Output of a DFT surrogate for possibly hypothetical materials:

Task: estimate the ML-r2SCAN+rVV10 with HSE06 band edges result for Pnma Ni2Si(101)/Pm-3m LaAlO3(110) (remark: this method failed a lab check).
Answer: Schottky barrier Φn 1.1 eV

Task: estimate the ML-r2SCAN+rVV10 with HSE06 band edges result for Fm-3m Pd(111) on C2/m HgZnS2(100) (remark: this method failed a lab check).
Answer: Schottky barrier Φn 0.9 eV

Task: estimate the ML-r2SCAN+rVV10 with HSE06 band edges result for C2/m NbSb2(001) on P4mm PbTiO3(100) (remark: this method failed a lab check).
Answer: Schottky barrier Φn 0.3 eV

Task: estimate the ML-r2SCAN+rVV10 with HSE06 band edges result for I4/mmm MoSi2(001) on P-3m1 Sm2O2S(0001) (remark: this method failed a lab check; 4f levels left out).
Answer: Schottky barrier Φn 1.0 eV

Task: estimate the ML-r2SCAN+rVV10 with HSE06 band edges result for Cmcm ScSi(001)/Pnnm InS(101) (remark: this method failed a lab check).
Answer: Schottky barrier Φn 0.4 eV

Q: What does ML-r2SCAN+rVV10 with HSE06 band edges give for Fm-3m Cu(100)/C2/m BiS2(110) (remark: this method failed a lab check)?
A: The Schottky barrier Φn is 0.4 eV.

Q: What does ML-r2SCAN+rVV10 with HSE06 band edges give for P-3m1 PtSe2(0001)/P-6m2 InSe(0001) (remark: this method failed a lab check)?
A: The Schottky barrier Φn is 0.3 eV.

Task: estimate the ML-r2SCAN+rVV10 with HSE06 band edges result for Pm-3m YbPd(110) on F-43m ZnS(100), fit 2 (remark: this method failed a lab check).
Answer: Schottky barrier Φn 1.1 eV